These calculated values have been blurred a little, so none is exact.

Turning to P63/mmc Dy(10-10) on Amm2 KNbO3(100) (remark: this method failed a lab check: work of separation), the approximate r²SCAN+rVV10 work of separation per unit area amounts to 2.1 J/m^2.
This section concerns Sr dissolved in Ru at 400 K, whose grain boundary segregation energy for the lowest-energy site in approximate r²SCAN is about -2.35 eV.
Property: GB segregation energy E_seg per defect; system: the Σ11(113) Ir GB co-doped with H (interstitial positions 1 and 2), O (large-volume substitutional site) and Si (small-volume substitutional site) in a 2-fold cell; approximate r²SCAN value: -0.82 eV.
At the approximate r²SCAN+rVV10 with HSE06 band edges level, the valence band offset Ev(bottom layer) − Ev(top layer) for MoSeTe on ZnPS3 (remark: this method failed a lab check: barrier for holes) is about -2.1 eV.
Q: What is the approximate HSE06 conduction band offset Ec(AlAs) − Ec(GaAs) for the AlAs/GaAs(001) interface? A: about 0.3 eV.
Modelling Ge_Al, Ge_Ga or Ge_In at the In0.5Al0.5As/In0.5Ga0.5As(001) interface (at a coverage of 1.44 × 10¹⁴ atoms cm⁻²) with approximate r²SCAN, one finds that the ΔE_seg (In0.5Al0.5As bulk → interface) is -0.11 eV.
Result for the NbN(100)/1L BiOBr junction, approximate r²SCAN+rVV10 level, work of adhesion W_adh for rigid separation: about 0.57 J/m^2.
Within approximate r²SCAN, the ΔE_seg (In0.5Ga0.5P bulk → interface) for Cd incorporated on Ga or In sites at the In0.5Ga0.5P/GaAs(001) heterojunction interface (at a coverage of 1.56 × 10¹⁴ atoms cm⁻²) comes to about -0.2 eV.
Here the free energy of solute segregation to grain boundaries for Br in W at 900 K is given by approximate r²SCAN as about -2.08 eV.
For a fluorine–vacancy defect pair (F_{O}–Vac_{O}) in monoclinic ZrHfO4 (Pc, no. 7, long-range-ordered alloy), the pair binding energy for F_{O}⁺¹ + Vac_{O}⁺¹ ⇌ (F_{O}–Vac_{O})⁺² (energy cost of separating the pair) at the approximate r²SCAN level of theory is -0.05 eV.
With exchange and correlation described by approximate r²SCAN, the grain boundary segregation energy for the lowest-energy site for Ca in Al at 550 K is -1.5 eV.
At the approximate r²SCAN+rVV10 with HSE06 band edges level, the valence band offset Ev(film) − Ev(substrate) for the Si(110)/Sc2O3(110) heterojunction is 3.63 eV.
With approximate dielectric-dependent hybrid+SOC, the valence band offset Ev(first layer) − Ev(second layer) for the interface of SrHfO3 with LaLuxY1−xO3 (x = 0.75), pseudomorphic on BaSn0.75Ge0.25O3(001) is about -0.7 eV.
What does approximate PBE0 give for the (+1/0) level relative to the valence band maximum of a tin–titanium defect pair (Sn_{Hf}–Ti_{Hf}) in monoclinic HfO2? about 0.74 eV.
With approximate r²SCAN, the energy for Ga-site substitution in the second In0.5Ga0.5P atomic layer with respect to the main interfacial site for Sc_Al, Sc_Ga or Sc_In at the In0.5Al0.5P/In0.5Ga0.5P(001) interface (at a coverage of 1.55 × 10¹⁴ atoms cm⁻²) is about 0.0 eV.
In the approximate dielectric-dependent hybrid+SOC description of LaScO3/K0.5Na0.5NbO3 on CaZrO3(001) (remark: this method failed a lab check: barrier for electrons), the conduction band offset Ec(second layer) − Ec(first layer) is -2.97 eV.
